A fitted model's guesses (not simulated directly):

According to ML-r²SCAN, tetragonal Ca2HgNiS4 (I-42m) has a mean linear thermal expansion at 300 K of 8 ppm/K.
According to ML-r²SCAN, the (01-18) surface of rhombohedral ordered Hf0.25Ti0.75N (R-3m) has a work function of 2.5 eV.